Machine-learning estimates for real and hypothetical materials (not simulated directly)

ML-r2SCAN with HSE06 band edges run on PdSb2 in contact with InP(100) (remark: this method failed a lab check) finished: ΦBn = 0.5 eV
ML-r2SCAN with HSE06 band edges run on Nb3Ir on AlGaAs2(110) (remark: this method failed a lab check) finished: ΦBn = 0.8 eV
ML-r2SCAN with HSE06 band edges run on Ni2Ga3 in contact with AlGaN2(000-1) (remark: this method failed a lab check) finished: ΦBn = 2.0 eV
ML-r2SCAN with HSE06 band edges run on VRh in contact with ZnO(000-1) (remark: this method failed a lab check) finished: ΦBn = 0.0 eV
ML-r2SCAN with HSE06 band edges run on NiP3 in contact with InGaP2(001) (remark: this method failed a lab check) finished: ΦBn = 0.9 eV
ML-r2SCAN with HSE06 band edges run on ErAu2 on H-terminated diamond(001) (remark: this method failed a lab check; 4f levels left out) finished: ΦBn = 4.4 eV
ML-r2SCAN with HSE06 band edges run on Nb2AlC on BeTe(001) (remark: this method failed a lab check) finished: ΦBn = 1.8 eV
ML-r2SCAN with HSE06 band edges run on Nb5Sb4 in contact with c-BN(001) (remark: this method failed a lab check) finished: ΦBn = 3.3 eV
ML-r2SCAN with HSE06 band edges run on PtAl2 in contact with InAlP2(110) (remark: this method failed a lab check) finished: ΦBn = 1.1 eV
ML-r2SCAN with HSE06 band edges run on NbPtSi on CdSe(000-1) (remark: this method failed a lab check) finished: ΦBn = 0.2 eV
ML-r2SCAN with HSE06 band edges run on ErAu2 on AlAs(110) (remark: this method failed a lab check; 4f levels left out) finished: ΦBn = 0.8 eV
ML-r2SCAN with HSE06 band edges run on La in contact with β-Ga2O3(-201) (remark: this method failed a lab check) finished: ΦBn = -0.3 eV
ML-r2SCAN with HSE06 band edges run on VB2 in contact with Si(110), with interfacial Pd (remark: this method failed a lab check) finished: ΦBn = 0.6 eV
ML-r2SCAN with HSE06 band edges run on Ti2AlN in contact with β-Ga2O3(010) (remark: this method failed a lab check) finished: ΦBn = 0.0 eV
ML-r2SCAN with HSE06 band edges run on ScGa in contact with 4H-SiC(000-1) (remark: this method failed a lab check) finished: ΦBn = 1.3 eV
ML-r2SCAN with HSE06 band edges run on Pt2Ge in contact with AlN(10-10) (remark: this method failed a lab check) finished: ΦBn = 2.9 eV
ML-r2SCAN with HSE06 band edges run on TiSb2 in contact with AlAs(001) (remark: this method failed a lab check) finished: ΦBn = 0.8 eV
ML-r2SCAN with HSE06 band edges run on Y3Au2 in contact with Si(111), with interfacial Y (remark: this method failed a lab check) finished: ΦBn = 0.3 eV
ML-r2SCAN with HSE06 band edges run on Ta2Ni in contact with SiGe(100) (remark: this method failed a lab check) finished: ΦBn = 0.6 eV
ML-r2SCAN with HSE06 band edges run on Pt2Ga3 in contact with InAs(110) (remark: this method failed a lab check) finished: ΦBn = -0.4 eV
ML-r2SCAN with HSE06 band edges run on Fe3Si in contact with β-Ga2O3(-201) (remark: this method failed a lab check) finished: ΦBn = 0.1 eV
ML-r2SCAN with HSE06 band edges run on FeGe in contact with 4H-SiC(0001) (remark: this method failed a lab check) finished: ΦBn = 1.1 eV
ML-r2SCAN with HSE06 band edges run on ScNi in contact with ZnSe(110) (remark: this method failed a lab check) finished: ΦBn = 0.4 eV
ML-r2SCAN with HSE06 band edges run on TaB2 in contact with H-terminated diamond(111) (remark: this method failed a lab check) finished: ΦBn = 4.9 eV
ML-r2SCAN with HSE06 band edges run on Pd5In3 on AlN(10-10) (remark: this method failed a lab check) finished: ΦBn = 3.2 eV
ML-r2SCAN with HSE06 band edges run on RhAs in contact with 6H-SiC(000-1) (remark: this method failed a lab check) finished: ΦBn = 1.0 eV
ML-r2SCAN with HSE06 band edges run on Tb on GaN(10-10) (remark: this method failed a lab check; 4f levels left out) finished: ΦBn = 0.7 eV
ML-r2SCAN with HSE06 band edges run on YRh2 in contact with c-BN(001) (remark: this method failed a lab check) finished: ΦBn = 3.8 eV
ML-r2SCAN with HSE06 band edges run on Rh2Sn in contact with InGaAs2(110) (remark: this method failed a lab check) finished: ΦBn = 0.0 eV
ML-r2SCAN with HSE06 band edges run on NiSb in contact with 4H-SiC(0001) (remark: this method failed a lab check) finished: ΦBn = 1.2 eV
ML-r2SCAN with HSE06 band edges run on VNi2Ga on AlGaN2(000-1) (remark: this method failed a lab check) finished: ΦBn = 2.1 eV
ML-r2SCAN with HSE06 band edges run on Pt3In in contact with AlN(10-10) (remark: this method failed a lab check) finished: ΦBn = 3.4 eV